Approximate values from a learned model for possibly hypothetical materials (not first-principles results).

[ML-r²SCAN] Ta₄AlS₈ (space group P6₃/mmc): ε″ (interband, 0.5 eV) = 4.8
[ML-r²SCAN] Cu₆TiSc₆Mg₈ (space group P4mm): ε″ (interband, 0.5 eV) = 90
[ML-r²SCAN] Al₂PtMgCa (space group Imm2): ε″ (interband, 0.5 eV) = 49
[ML-r²SCAN] SnCr₂TiZr₂Sb₂ (space group I4/mcm): ε″ (interband, 0.5 eV) = 42.5
[ML-r²SCAN] SnNiCu₂S₄ (space group C2): ε″ (interband, 0.5 eV) = 10.7
[ML-r²SCAN] CaGa2Zn (space group Pnma): ε″ (interband, 0.5 eV) = 38.9
[ML-r²SCAN] MgZr3Cr2 (space group P4/mmm): ε″ (interband, 0.5 eV) = 44.8
[ML-r²SCAN] Ga₂AuMgCa (space group Pbam): ε″ (interband, 0.5 eV) = 55
[ML-r²SCAN] Pd₃Pt₁₂Ta (space group P4/mmm): ε″ (interband, 0.5 eV) = 176
[ML-r²SCAN] TaTi₄S₈ (space group R3̄m): ε″ (interband, 0.5 eV) = 32.7
[ML-r²SCAN] ordered PtGe₀.₇₅Si₀.₂₅ (space group Pm): ε″ (interband, 0.5 eV) = 33.9
[ML-r²SCAN] Mn₂RhLa₃ (space group Cmmm): ε″ (interband, 0.5 eV) = 70
[ML-r2SCAN+rVV10] La₄GeTeAs₂ (space group P2/m): ε″ (interband, 0.5 eV) = 20.8
[ML-r²SCAN] PdCd₅Fe₄ (space group P4/mmm): ε″ (interband, 0.5 eV) = 65
[ML-r²SCAN] Pt₂Ca₄S₃ (space group C2/m): ε″ (interband, 0.5 eV) = 6.1
[ML-r²SCAN] GaRh₂W (space group P4/mmm): ε″ (interband, 0.5 eV) = 19.0